## Ag1 Ba4 Zn1 (P4/mmm)
ML-r²SCAN+rVV10 results
Im ε_inter at ħω = 5 eV: 3.09

## Al1 Mg8 Pd2 (Imm2)
ML-r²SCAN results
Im ε_inter at ħω = 5 eV: 2.19